Machine-learning estimates for real and hypothetical materials.

HfPt2Zn2 [Fddd] by ML-DFT (r2SCAN) → compression modulus 164 GPa
SrMgO3 [R-3m] by ML-r2SCAN+U → compression modulus 108 GPa
ScPdZnIn [F-43m] by ML-DFT (r2SCAN) → compression modulus 108 GPa
Sr3CoCu13F39 [P21/c] by ML-r2SCAN+U → compression modulus 73 GPa
K2LaCeO4 [P2/m] by ML-r2SCAN+U → compression modulus 72 GPa
Ba4Mn3ScO12 [R-3m] by ML-r2SCAN+U → compression modulus 125 GPa
Ca3PaSiBr3 [P-1] by ML-r2SCAN+D4 → compression modulus 28.9 GPa
Tb11Rh4In9 [Cmmm] by ML-DFT (r2SCAN) → compression modulus 74 GPa
Sr2CuPN [P21/m] by ML-DFT (r2SCAN) → compression modulus 63 GPa
Sc6Ga2Sn [Immm] by ML-DFT (r2SCAN) → compression modulus 73 GPa
BiGeF7 [P21/c] by ML-DFT (r2SCAN) → compression modulus 47.9 GPa
K2SiSb2 [Ibam] by ML-r2SCAN+rVV10 → compression modulus 20.2 GPa